Machine-learning estimates, not calculations

estimated r²SCAN+rVV10 gives NaI(100) (Fm-3m) covered by BeO(10-10) (P6_3mc) an interfacial work of separation of 0.55 J m⁻².

estimated r²SCAN+rVV10 predicts that MgSiN2(100) (Pna2_1) covered by LuMg(100) (Pm-3m) (remark: this method failed a lab check: work of separation) has an interfacial work of separation of 2.43 J m⁻².